Estimates, from a fitted model

compound | ML-estimated band gap energy [electronvolts]
Al12GeS20, 3.29
Rb3Hf2P5Se18, 1.91
Cd4InAgSe6, 1.43
BiP2SCl10N3, 2.70
ordered HgSn0.5Si0.5As2, 0.26
CF5N2SnBr2.99Bi0.01, 3.28
AgInAl4Te8, 1.41
Ca2BiBrO3, 3.31
Hf2N2O, 2.90
ZnSe0.9O0.1, 2.36
PRuS0.8O0.2, 1.13
As2S0.06Se2.94, 1.89
RbCd4Sb3, 0.38
PbP0.01Bi0.99O2I, 2.42
VPIr, 0.30
Mg12Zr17(B4O29)2 (P-4, #81), 5.43
CsSnCl1.54Br1.46, 2.25
HgS0.99Se0.01, 1.60
RbAl0.26In0.74Te2 (I-42d), 1.83
PbTe0.6O0.35S0.048Mo0.002, 0.64
SrK4(BO3)2, 4.93
CsNd0.1Y0.9S2, 3.75
Be2CuNiO3Se, 1.18
CGe, 2.58
Tl3Cu3S4, 0.95
LiGdBr4, 5.08
Cs3HoS3O12 (Cc, #9), 6.95
PbTe0.55Se0.3325Li0.0175S0.1, 0.36
Ba2As1.42Bi0.58Se5, 1.23
PbSn0.65Te0.35O3, 3.24
SrPd(IO3)4, 1.91
Zn5InGaSe8, 2.25